Estimated by a model fitted to DFT

P-3m1 PtTe2(0001) on Pn-3m Cu2O(111) by estimated r²SCAN+rVV10 (remark: this method failed a lab check: work of separation) → ideal work of separation 0.9 J/m²